Q: What does ML-HSE06 on a learned potential's paths give for V_{Na} migration in NaUO11N3 (C2/c) (ion charge: 1, path: the easiest)?
A: The migration barrier is 1.1 eV.